ML estimates for known or invented materials (not simulated directly).

Calculations on InAlP2(001) with a VNi2 overlayer with ML-r2SCAN with HSE06 band edges (remark: this method failed a lab check) yield a φBn of 1.1 eV.

Calculations on Co8Ta3AlCa3 [Pmm2, #25] with ML-DFT-r2SCAN yield an elastic shear modulus of 48 GPa.

Calculations on the C7H12O6 (201) surface [P21, #4] (from the bulk band edges) with ML-DFT-r2SCAN yield an E_vac − E_VBM of 6.5 eV.

Calculations on the PbCa2TeO6 (010) surface [P21/c, #14] (from the bulk band edges) with ML-r2SCAN+U yield an E_vac − E_VBM of 5.8 eV.